Estimates from a network trained on simulations for materials that may not exist (not first-principles results):

When NaTlAg₂Cl₆ (#146) is calculated with ML-r²SCAN+rVV10, the spacing of the two lowest CBs is 2.72 eV.
We ran ML-r2SCAN meta-GGA on Ag₂NbO₃F (#107) and found that its spacing of the two lowest CBs is 1.53 eV.
We ran ML-r2SCAN meta-GGA on KLaTi₂O₆ (#6) and found that its spacing of the two lowest CBs is 0.09 eV.
When Sn₂H₃CAsO₃Cl₂ (#2) is calculated with ML-r²SCAN+rVV10, the spacing of the two lowest CBs is 0.12 eV.